Estimated by a model fitted to DFT

2H-WSe2, complex of substitutional N on the Se sublattice and P on the W site by surrogate HSE06 -> binding energy (positive if they attract) (N_Se(-1) + P_W(-1) → N_Se–P_W(-2)) -0.51 eV
silicon, Bi_Si-Cr_i complex by ML-HSE06 -> binding energy of the complex formed via Bi_Si(0) + Cr_i(+1) → Bi_Si–Cr_i(+1) 0.26 eV